Machine-learning estimates, not calculations

compound  functional  remark  result
film of orthorhombic WTe$_{2}$(001) on orthorhombic CdP$_{2}$(100)  ML-estimated r2SCAN+rVV10  this method failed a lab check: work of separation  interface separation energy 0.33 J m-2
film of body-centered cubic Nb(110) on cubic AlAs(111)A  ML-estimated r2SCAN+rVV10  this method failed a lab check: work of separation  interface separation energy 2.73 J m-2
film of pyrite-type PdSb$_{2}$(100) on cubic BaMoO$_{3}$(100)  ML-estimated r2SCAN+rVV10  -  interface separation energy 1.04 J m-2
film of CaCu5-type YCo$_{5}$(11-21) on cubic KCl(110)  ML-estimated r2SCAN+rVV10  this method failed a lab check: work of separation  interface separation energy 0.67 J m-2
P-4m2 AlGaAs2(001) [zincblende (100)] on I-42m Cu2ZnGeSe4(001)  ML-estimated r2SCAN+rVV10  -  interface separation energy 1.03 J m-2
film of β-Co(111) on cubic TaC(100)  ML-estimated r2SCAN+rVV10  -  interface separation energy 3.11 J m-2
Al$_{3}$Sc(111)/β-gallia-structured Al$_{2}$O$_{3}$(100)  ML-estimated r2SCAN+rVV10  this method failed a lab check: a work of adhesion's change between two substrates  work of interfacial separation per unit area 0.45 J m-2
film of tetragonal Ti$_{5}$Se$_{4}$(100) on hexagonal PtSn(10-11)  ML-estimated r2SCAN+rVV10  -  interface separation energy 1.31 J m-2
Na(110) on Ca-ended CaSnO3(010) (orthorhombic perovskite structure)  ML-estimated r2SCAN+rVV10  this method failed a lab check: a work of adhesion's change between two substrates  work of interfacial separation per unit area 0.68 J m-2
P63/mmc Cr2AlC(0001) on I4/mcm Mo5Si3(110)  ML-estimated r2SCAN+rVV10  -  interface separation energy 5.28 J m-2
CuAu(101) on AlF3(11−20) (rhombohedral trifluoride structure)  ML-estimated r2SCAN+rVV10  this method failed a lab check: a work of adhesion's change between two substrates  work of interfacial separation per unit area 0.31 J m-2
P63/mmc Mo2GaC(0001) on P-3m1 HfS2(0001)  ML-estimated r2SCAN+rVV10  this method failed a lab check: work of separation  interface separation energy 1.98 J m-2
P42/mmc PtS(101) on Fd-3m Y2Ti2O7(100)  ML-estimated r2SCAN+rVV10  -  interface separation energy 1.3 J m-2
film of CaF2-type NiSi$_{2}$(110) on tetragonal Y$_{2}$BiO$_{2}$(101)  ML-estimated r2SCAN+rVV10  -  interface separation energy 1.09 J m-2
film of hexagonal Mg(10-10) on tetragonal TaAs(001)  ML-estimated r2SCAN+rVV10  -  interface separation energy 2.74 J m-2
film of cubic LiZn(111) on D0a Cu$_{3}$Al(100)  ML-estimated r2SCAN+rVV10  -  interface separation energy 1.92 J m-2